Estimates, from a fitted model

# ML-estimated E_g [electronvolts]; ML-estimated H_V [GPa]; ML-estimated θ_D [kelvins]
MgAgP0.3As0.7 0.58, 2.40, 270
Tb<sub>0.01</sub>La<sub>0.99</sub>SeF 2.4, 3.89, 310
Fe<sub>4</sub>InAgSe<sub>6</sub> (iron indium silver selenide) 0.9, 1.92, 190
Cu<sub>3</sub>NbS<sub>1.97</sub>Se<sub>2.03</sub> 2.3, 3.40, 270
NbGaS<sub>4</sub> (niobium gallium sulfide) 1.9, 3.08, 270
Ba<sub>0.94</sub>Sr<sub>0.06</sub>O (barium strontium oxide) 4.2, 3.35, 290
Cu<sub>3</sub>NbS<sub>2.99</sub>Se<sub>1.01</sub> 2.4, 3.47, 280
Bi<sub>6</sub>Se<sub>7</sub>I<sub>3</sub>F 1.0, 0.78, 140
TlEuCl<sub>3</sub> (thallium europium chloride) 2.6, 0.70, 160
monoclinic Sr<sub>2</sub>FeIrO<sub>6</sub> (strontium iron iridium oxide) [P2<sub>1</sub>/c, no. 14] 0.58, 9.1, 380
Pb0.4Ca0.297Sr0.003Ba0.3MoO4 3.5, 3.30, 300
Sn0.05Hg0.95Cl [I4/mmm] 3.1, 0.328, 120
Zn<sub>0.04</sub>Cd<sub>0.96</sub>Te (zinc cadmium telluride) 1.5, 0.67, 160
Hg<sub>2</sub>ZnSe<sub>3</sub> (mercury zinc selenide) 0.55, 0.71, 170
KTaSe<sub>2</sub>O<sub>7</sub> 4.5, 2.96, 280
Fe<sub>2.97</sub>Cu<sub>0.01</sub>O<sub>4</sub> (iron copper oxide) 1.2, 7.6, 530
SrLi<sub>2</sub>SiSe<sub>4</sub> 3.3, 2.34, 250
Eu<sub>2</sub>In<sub>2</sub>SiO<sub>8</sub> 3.4, 10.0, 420
CrH<sub>9</sub>I<sub>3</sub>As<sub>3</sub> 1.7, 1.35, 170
La<sub>2</sub>Mn(SO)<sub>2</sub> 2.1, 3.60, 300
Ge<sub>12</sub>Ru<sub>3</sub>Se<sub>13</sub> 1.0, 3.37, 280
PdPS<sub>3</sub> 2.0, 1.90, 190
Sm(LuS2)3 2.1, 3.68, 270
K<sub>4</sub>Ag<sub>9</sub>(SbO<sub>3</sub>)<sub>4</sub> 2.4, 2.26, 190